Predictions of a model fitted to DFT for materials that may not exist:

[ML-r2SCAN] K3LaSe3 (P21/m): r2SCAN electronic dielectric constant = 4.03
[ML-r2SCAN] Ir (Fm-3m), single sulfur impurity atom: ΔH_sol (elemental solute reference) = 2.83 eV